Estimated by a model fitted to DFT

Formula & Space group & System & Functional & Remark & Result \\
\hline
monoclinic ZrO2 & - & single Zn atom replacing Zr paired with F substituting for O at nearest-neighbour distance & surrogate HSE06 & - & binding energy, neutral complex from neutral partners 4.55 eV \\
hexagonal La2O3 & - & Zr occupying one La site with Ti at a site normally held by La as its nearest neighbour & ML-predicted HSE06 & - & pair binding energy at total charge +1 0.21 eV \\
YOF & - & W_Y-V_Y pair carrying total charge -2, rhombohedral & estimated r2SCAN & - & migration barrier 3.53 eV \\
diamond-cubic Ge & Fd-3m & Al on Ge's site next to Zn on Ge's site & ML-estimated HSE06 & - & binding energy when E_F lies at the conduction band's bottom -0.93 eV \\
zinc-blende InP & - & N on the P sublattice and Si on the P sublattice on neighbouring sites & surrogate HSE06 & - & binding energy (positive if they attract) (N_P(0) + Si_P(-1) → N_P–Si_P(-1)) 0.08 eV \\
diamond cubic Si & Fd-3m & complex of a Te_Si substitution and a Co atom at an interstitial site & surrogate HSE06 & - & defect-pair binding energy for Te_Si(0) + Co_i(+1) → Te_Si–Co_i(+1) 0.45 eV \\
wurtzite ZnO & - & C at an interstitial site with interstitial C as its nearest neighbour & ML-estimated HSE06 & - & pair binding energy (C_i(+1) + C_i(+1) → C_i–C_i(+2)) 1.5 eV \\
zinc-blende GaAs & - & Ba_Ga-Zn_Ga pair & estimated HSE06 & - & binding energy with the Fermi level at the valence band's top 0.49 eV \\
wurtzite BeO & P63mc & Ge_Be substitution next to a S_O substitution & estimated HSE06 & shallow levels aren't counted & ε(0/-2) referenced to the valence band edge 7.95 eV \\
Hf0.5Zr0.5O2 in hafnia's polar orthorhombic form, with Hf and Zr in alternate (001) planes & - & complex of C substituting for O and Sr at a site normally held by Hf at nearest-neighbour separation & ML-estimated HSE06 & - & complex binding energy, C_O(+1) + Sr_Hf(-2) → C_O–Sr_Hf(-1) 0.97 eV \\
α-quartz SiO2 & - & first-neighbour pair formed by the Na_i defect and As at a site normally held by Si & estimated HSE06 & shallow levels aren't counted & thermodynamic +2/+1 level above the valence band 2.86 eV \\
h-BN & P63/mmc & As at a site normally held by N as a nearest neighbour of one Fe atom in an interstitial position & ML-estimated HSE06 & shallow levels aren't counted & transition level above valence band (+1/0) 3.21 eV \\
alpha-Al2O3 & R-3c & Zr on Al's site next to interstitial vanadium (V, which isn't a vacancy) & surrogate HSE06 & - & complex binding energy (positive means attraction) for Zr(Al)⁰ + vanadium(i)⁰ -> (Zr(Al)–vanadium(i))⁰ 1.67 eV \\
LaAlO3 & R-3c & interstitially diffusing Mn carrying total charge +1, rhombohedral & estimated r2SCAN & - & migration barrier 1.33 eV \\
rutile SnO2 & - & nearest-neighbour configuration of the Mg_Sn substitutional defect and a single Ca atom replacing Sn & ML-HSE06 & - & binding energy when E_F lies at the conduction band's bottom -1.62 eV \\
fluorite CeO2 & - & first-neighbour pair formed by substitutional Ta on the Ce site and the Ce_O substitutional defect & surrogate HSE06 & shallow levels aren't counted & transition level for +1/0 relative to the VBM 3.03 eV \\
wurtzite GaN & - & Si on Ga's site next to a vacancy of Ga & ML-predicted HSE06 & - & energy lowering upon pairing, Si_Ga(+1) + v_Ga(-3) → Si_Ga–v_Ga(-2) 1.57 eV \\
InGaZnO4 & P2/m & 1NN complex of the W_Ga substitutional defect with the Ca_Zn substitutional defect, an ordered alloy & ML-HSE06 & - & complex binding energy with E_F at the conduction band's bottom 0.07 eV \\
monoclinic HfO2 & P21/c & nearest-neighbor pair of a Fe atom at an interstitial site and a missing O atom & ML-HSE06 & shallow levels aren't counted & transition level below conduction band (+2/+1) 2.05 eV \\
fluorite CaF2 & - & Se atom occupying a F site beside Li on the Ca site & estimated HSE06 & shallow levels aren't counted & +2/+1 level relative to the VBM 2.44 eV \\
zircon (ZrSiO4) & - & gallium replacing a silicon atom next to scandium in place of one zirconium atom & estimated HSE06 & shallow levels aren't counted & transition level above valence band (-1/-2) 1.22 eV \\
zinc-blende CdTe & - & +1 state of Ru(i) & ML-HSE06 & - & migration barrier 0.71 eV \\
SiC & P63mc & interstitial Cd with charge 0, 4H & ML-predicted r2SCAN & - & energy barrier for diffusion (excluding formation) 1.04 eV \\
zinc-blende ZnS & F-43m & Al_Zn-W_Zn pair & ML-predicted HSE06 & - & E_B (neutral) 0.89 eV \\